| compound | space group | method | result |
|---|---|---|---|
| Sc12Ni2Ir6Pd | P-62m, no. 189 | ML-DFT-r2SCAN | spectral reflectance R(λ) at 550 nm 48.3 % |
| AgHgF6 | R-3, no. 148 | ML-DFT-r2SCAN | predicted band gap volume deformation potential 0.31 eV |